Properties predicted by machine learning for materials that may not exist (not calculations)

[ML-r2SCAN+rVV10] Bi4Te3O3 (R3m, no. 160), at a temperature of 300 K: lattice thermal conductivity without isotope scattering = 1.3 W m-1 K-1
[ML-r2SCAN] RbC4O2N2H3Se (C2/m, no. 12), at a temperature of 300 K: lattice thermal conductivity without isotope scattering = 0.9 W m-1 K-1
[ML-r2SCAN+rVV10] K2ScP47S13 (Pc, no. 7), temperature: 300: mean κ_lat at 300 K with no phonon–isotope scattering (r2SCAN phonon BTE) = 0.9 W m-1 K-1
[ML-r2SCAN+rVV10] Al2SeTe2 (P3m1), temperature: 300: mean κ_lat at 300 K with no phonon–isotope scattering (r2SCAN phonon BTE) = 6 W m-1 K-1